Machine-learning estimates, not calculations

| formula | symmetry | system | functional | remark | result |
|---|---|---|---|---|---|
| wurtzite GaN | - | La_Ga-Ga_i pair | estimated HSE06 | shallow levels aren't counted | transition level for +3/+1 relative to the VBM 2.25 eV |
| 4H-SiC | P63mc | B_C substitution next to interstitial fluorine | surrogate HSE06 | shallow levels aren't counted | thermodynamic 0/-2 level above the valence band 2.07 eV |